# Output of a DFT surrogate for materials that may not exist (not calculations)

Compound; Space group; Method; Direct optical absorption coefficient α at λ = 589 nm [per μm]
Mg2AsPH6; C2, #5; ML-r2SCAN+rVV10 shifted to the HSE06 gap; 0.0
Y2(OH)2CsCl; P3m1, #156; ML-r2SCAN shifted to the HSE06 gap; 0.0
C2H8MgCl2N4S2; Pmn21, #31; ML-r2SCAN+rVV10 shifted to the HSE06 gap; 0.0
SrRh2GeO6; R3, #146; ML-r2SCAN shifted to the HSE06 gap; 0.0
CoCr3P6Au2O24; P1; ML-r2SCAN+U shifted to the HSE06 gap; 7.5
Zr2CoRhAs2; Pm; ML-r2SCAN shifted to the HSE06 gap; 2.3
MgIn12SiSe8S12; C2/c, #15; ML-r2SCAN shifted to the HSE06 gap; 3.0
RbTi3O(SbO4)(Sb2O7)2; Cm, #8; ML-r2SCAN shifted to the HSE06 gap; 0.0
SiC3H9I; P21/m, #11; ML-r2SCAN+rVV10 shifted to the HSE06 gap; 0.0
Fr2MnS2; Ibam, #72; ML-r2SCAN+rVV10 shifted to the HSE06 gap; 0.0
Na4Si3B3O12I; P-43n, #218; ML-r2SCAN+rVV10 shifted to the HSE06 gap; 0.0
MgSr2Te3; P-3m1, #164; ML-r2SCAN+rVV10 shifted to the HSE06 gap; 0.0